Machine-learning estimates for real and hypothetical materials (not calculations).

We ran ML-DD-r²SCANH with spin-orbit coupling on Ca2AlAsO6 (P21/c) and found that its minimum direct energy gap less the fundamental gap with the dielectric-dependent hybrid DD-r²SCANH is 0.022 eV.